Surrogate-model predictions for real and hypothetical materials:

amorphous S0.55Sb0.45 by ML-r2SCAN meta-GGA (remark: a learned potential made the glass) → total dielectric constant (electronic + ionic) 19.8
amorphous Si48La31B13Zr8 oxide by ML-r2SCAN meta-GGA (remark: a learned potential made the glass) → total dielectric constant (electronic + ionic) 11.0